Estimates, from a fitted model

Columns: ML-estimated C_11 [GPa]; ML-estimated thermal conductivity κ [W/(cm K)]; ML-estimated shear modulus [gigapascals]; ML-estimated bulk modulus [GPa]
Nb3.66Al0.34 (Pm-3n) is 259 0.12 42.8 182
Cu0.99Ni0.01 is 171 3.6 48.7 140
La3Ba5 is 19.5 0.052 7.4 13.0
LaO is 272 0.43 66 129
Al5SiB2 is 208 0.74 52 105
V0.63Pt0.37 is 350 0.09 88 240
AlS (Fm-3m) is 149 0.27 38.7 71
Yb0.05Mg0.95 (P63/mmc) is 62 0.50 20.3 36.1
Al4B6Se15 is 56 0.032 18.1 31.9
ordered Al0.5In0.5As is 101 0.080 34.9 68
ZrLa0.64O0.36 is 130 0.10 37.3 83
Bi12Ru4La is 123 0.011 31.1 79
GeZn2 is 107 0.21 36.2 71
MgLi4GeS5 is 63 0.022 19.7 39.4
Ta0.1Ti0.9 (P63/mmc) is 157 0.12 39.3 108
Gd5GeB2 (I4/mcm, no. 140) is 109 0.038 35.2 60